The following values are all machine-learning estimates of the named functional's results, rather than calculations or measurements. Some random noise has been added.

The binding energy (neutral pair relative to its separate neutral parts, positive if bound) for a complex of the Mo_Si substitutional defect and one vanadium atom in an interstitial position at nearest-neighbour separation in 4H-SiC, according to ML-estimated HSE06, is 3.9 eV.
The ML-estimated HSE06 neutral binding energy (referenced to the two isolated neutral defects, positive if pairing is favoured) for a defect pair in bulk 2H-WSe2 with the Si_Se substitutional defect next to the Cu interstitial is 1.7 eV.
Evaluating the binding energy (cost of moving the two defects far apart, all species neutral) for a pair of adjacent defects in wurtzite AlN comprising the Cr interstitial and the N vacancy with ML-estimated HSE06 gives 2.9 eV.
The ML-estimated HSE06 functional places the neutral-pair binding energy for La2O3 containing one Ag atom in an interstitial position and the H interstitial as nearest neighbours at 0.9 eV.
The value we adopt for the ML-estimated HSE06 binding energy of the nearest-neighbour pair of the Sc-on-Si substitution and a single As atom replacing C in 3C-SiC (remark: all defects neutral) is about 1.68 eV.
This section concerns a vacant La site immediately neighbouring a single Li atom replacing La in La2O3 (P-3m1), whose pair dissociation energy (energy needed to split the neutral pair into isolated neutral defects) in ML-estimated HSE06 is -0.6 eV.
